## Sr3Fe2O6 in I4/mmm, (001) surface, from the bulk band edges
ML-HSE06 results
valence band maximum below the vacuum level: 4.9 eV

## Li14Ge2O9 in P-3, (0001) surface, from the bulk band edges
ML-HSE06 results
valence band maximum below the vacuum level: 3.8 eV

## K7Na7Ta8Al7AsO40(2 0 1) surface in Cm, from the bulk band edges
ML-HSE06 results
valence band maximum below the vacuum level: 6.5 eV

## RbAu(1 1 1) surface in Pm-3m, from the bulk band edges
ML-HSE06 results
valence band maximum below the vacuum level: 3.0 eV

## Cs2MoO3S(0 0 1) surface in C2/m, from the bulk band edges
ML-HSE06 results
valence band maximum below the vacuum level: 5.9 eV

## SnSiSe3 in P21/c, (010) surface, from the bulk band edges
ML-r2SCAN+rVV10 results
valence band maximum below the vacuum level: 5.4 eV

## beta-NaN3(0001) surface, from the bulk band edges
ML-HSE06 results
valence band maximum below the vacuum level: 6.2 eV

## KMgNbO4(1 0 0) surface in Pnma, from the bulk band edges
ML-r2SCAN results
valence band maximum below the vacuum level: 5.2 eV